Output of a DFT surrogate for real and hypothetical materials (not simulated directly)

| crystal | symmetry | case | functional | remark | result |
|---|---|---|---|---|---|
| SrPd5 (0001)/Cu2ZnSiTe4 (103), fit 3 | - | - | ML-r2SCAN+rVV10 with HSE06 band edges | this method failed a lab check | Ec − EF at the interface 0.60 eV |
| Rb3SrNb6BCl21 | P212121 | - | ML-r2SCAN+rVV10 | - | electron effective mass 22.5 mₑ |
| Ir (111)/h-BN monolayer | - | - | ML-r2SCAN+rVV10 with HSE06 band edges | this method failed a lab check | Ec − EF at the interface 3.76 eV |
| InP/In0.1875Al0.8125As0.5Sb0.5 heterojunction on GaSb(110) | - | - | ML-HSE06 + SOC | this method failed a lab check | Ev(first layer) - Ev(second layer) -0.35 eV |
| tetragonal Ba9Zr3AlZn3Sn6 | P4/mbm | (111) surface plane | ML-DFT-r2SCAN | - | γ_surf 0.62 J/m2 |
| In in hcp Co at 750 K | - | - | ML-DFT-r2SCAN | - | ΔG_seg at grain boundaries -0.59 eV |
| rhombohedral Cd4ZnS5 (cadmium zinc sulfide) | R3m | substitutional In impurity at the Zn site | ML-r2SCAN with HSE06 band edges | further charges may be stable | transition level ε(0/+1) measured from the VBM 2.15 eV |
| amorphous Si0.68Li0.17Ti0.15Ox | - | - | ML-r2SCAN+rVV10 | a learned potential made the glass | mass density 2.44 g/cc |
| amorphous Lu0.8Be0.2O0.85N0.37 deposited on Si | - | - | ML-r2SCAN with hybrid band edges | a learned potential made the glass; this method failed a lab check | conduction band offset (insulator relative to the semiconductor) 1.35 eV |
| InAlP (68.75% In)/GaAsSb (81.25% Sb) heterojunction on InP(001) | - | - | ML-HSE06 + SOC | this method failed a lab check | Ec(second layer) - Ec(first layer) 0.00 eV |
| rhombohedral W4S9 (tungsten sulfide) | R3m | W vacancy migration, ion charge: 2, path: the easiest | ML-HSE06 on a learned potential's paths | - | diffusion barrier 2.30 eV |
| monoclinic Zn4HfN4 (zinc hafnium nitride) | P2/c | - | ML-DD-r2SCANH with spin-orbit coupling | - | predicted band-gap energy 2.15 eV |
| Mg3Cu3Pt2 | P4/m | - | ML-BEEF-vdW | - | formation enthalpy -0.39 eV per atom |
| amorphous As–Te (31 at.% As and 69 at.% Te) | - | - | ML-r2SCAN+D3 | a learned potential made the glass | formation energy per atom (ΔEf) 0.12 eV per atom |
| Pd (001)/ζ-Fe2N-type W2C (101) | - | - | ML-r2SCAN+rVV10 | this method failed a lab check | ideal work of separation 4.28 J/m2 |
| monoclinic NaBS2 | P21 | - | ML-DFT-r2SCAN | - | electronic dielectric constant 3.86 |
| rhombohedral Y2FeMoO6 (yttrium iron molybdenum oxide) | R3 | - | ML-r2SCAN+U | - | incompressibility 170 GPa |
| tetragonal LuMn2BiF8 (lutetium manganese bismuth fluoride) | P4212 | - | ML-DFT-HSE06 | - | predicted band-gap energy 4.14 eV |
| tetragonal Co-Ni-Be compound CoNiBe2 | I4/mmm | (105) surface plane | ML-DFT-r2SCAN | - | γ_surf 2.89 J/m2 |
| tetragonal La-Sc-Ru-In compound LaScRu2In | I-4m2 | - | ML-DFT-r2SCAN | - | predicted band-gap energy 0.00 eV |
| triclinic Lu3Hf3Zn2O20 (lutetium hafnium zinc oxide) | P1 | - | ML-r2SCAN+U+rVV10 | without LO-TO splitting | ω_max(Γ) 1246 cm-1 |
| cubic Zr-Sn compound ZrSn3 | Pm-3m | (111) surface plane | ML-DFT-r2SCAN | - | meta-GGA (r2SCAN) adsorption energy for *F -1.34 eV |
| NbSr electrode on amorphous ZrO2 | - | - | ML-DFT-r2SCAN | a learned potential made the glass; this method failed a lab check | effective gate work function φm,eff 3.54 eV |
| monoclinic SrLaAgSe3 (strontium lanthanum silver selenide) | P21/c | - | ML-r2SCAN+rVV10 | without LO-TO splitting | ω_max(Γ) 181 cm-1 |
| Ba2InAgSn2S8 | R-3m | S vacancy | ML-DD-RSH-CAM | further charges may be stable | transition level ε(-1/0) measured from the VBM 1.59 eV |
| InAs (001) covered by Zr3In | - | - | ML-r2SCAN with HSE06 band edges | this method failed a lab check | Ec − EF at the interface -0.49 eV |
| rhombohedral Na9RhSi6O18 | R3c | (12-32) surface plane | ML-r2SCAN+rVV10 | - | ionization energy 4.09 eV |
| orthorhombic ZnInAlO4 (zinc indium aluminum oxide) | Cmcm | substitutional F impurity at the O site | ML-r2SCAN with HSE06 band edges | further charges may be stable | transition level ε(0/+1) measured from the VBM 3.33 eV |
| MgB9N (0001)/GdGaO3 (100) junction | - | - | ML-r2SCAN+rVV10 | this method failed a lab check | ideal work of separation 2.15 J/m2 |
| Os (0001)/zircon-type HfSiO4 (100) | - | - | ML-r2SCAN+rVV10 with HSE06 band edges | - | Ec − EF at the interface 3.02 eV |
| triclinic Cs5Mg2Sn3P7 (cesium magnesium tin phosphide) | P-1 | - | ML-DFT-HSE06 | - | predicted band-gap energy 1.96 eV |
| Ir (001)/B-type pentoxide-type Nb2O5 (110) | - | - | ML-r2SCAN+rVV10 | this method failed a lab check | ideal work of separation 1.41 J/m2 |